Task: estimate the ML-DFT-r2SCAN result for Hf4Ru3Ir in P2/c, no. 13.
Answer: bulk modulus 212 GPa